# Approximate values from a learned model for materials that may not exist

When Au2Si2O7 [P63cm] is calculated with ML-r2SCAN+rVV10, the bulk modulus K is 58 GPa. We ran ML-r2SCAN+rVV10 with HSE06 band edges on MgSc₂S₄(110) with an AgInS₂(110) overlayer and found that its valence band lineup (AgInS₂ measured from MgSc₂S₄) is 0.80 eV.